Estimated by a model fitted to DFT

Crystal  Symmetry  System  Method  Binding energy (isolated defects minus complex) for E$_{F}$ = E$_{v}$ + E$_{g}$/2 [eV]
wurtzite GaN  P6$_{3}$mc  As-Hf pair (AsN–HfGa)  ML-estimated DFT-HSE06  -0.17